Machine-learning estimates for known or invented materials (not simulated directly):

Compound, Symmetry, Case, Functional, Remark, Result
SrSnO3/AgTaO3 heterostructure grown on SrTiO3(001), -, -, an ML model of a dielectric-dependent hybrid with spin–orbit coupling, this method failed a lab check, VBO (SrSnO3 relative to AgTaO3) -1.26 eV
hexagonal HfTi2(30-31), P6/mmm, -, ML-DFT-r2SCAN, -, γ_surf 2.15 J/m^2
CuHgSBr, Pmma, (001) surface, ML-r²SCAN+rVV10, -, γ_surf 0.30 J/m^2
Sc2Se3, Fddd, N on Se's site, ML-DFT-HSE06, further charges may be stable, transition level ε(0/−1) measured from the VBM 0.01 eV
Pt(111) on MgGa2O4(001) (spinel structure), -, -, ML-r²SCAN+rVV10, this method failed a lab check, work of separation 1.03 J/m^2
RhTe2/1L-GeSe, -, -, ML-r²SCAN+rVV10 with HSE06 band edges, this method failed a lab check, electron barrier height 1.54 eV
Mg2SnGeP4, Pc, -, ML-r²SCAN and r²SCAN+rVV10, -, static relative permittivity 10.4
monoclinic Al2NiRh2, C2/c, -, ML-DFT-r2SCAN, -, plasma frequency 3.45 eV
monoclinic C7H6Cl2N2O, P2_1/c, -, ML-r²SCAN+rVV10, -, shear modulus G 6.3 GPa
Pmn21 Cu2HgSiS4(110) on R-3m NaInS2(10-14), -, -, ML-r²SCAN+rVV10 with HSE06 band edges, -, VBO (Cu2HgSiS4 relative to NaInS2) 1.05 eV
tetragonal Ga2In4Po5Te10, I4_1/a, -, ML-r²SCAN+rVV10, -, CBM effective mass 0.28 mₑ
rhombohedral MnZr8Hf2Sb5, R-3m, -, ML-DFT-r2SCAN, -, plasma frequency 2.44 eV
monoclinic Y3LaS6, P2_1/m, "interstitial S diffusion, path: the easiest", ML-HSE06 on a learned potential's paths, -, diffusion barrier 0.62 eV
tetragonal Pt2HfCa, P4/mmm, -, ML-DFT-r2SCAN, -, plasma frequency 5.48 eV
orthorhombic CaYO4Ge, Pnma, -, ML-DFT-r2SCAN, -, shear modulus G 45.9 GPa
monoclinic La3CAs, C2/m, -, ML-DFT-r2SCAN, -, bulk elastic modulus 50.6 GPa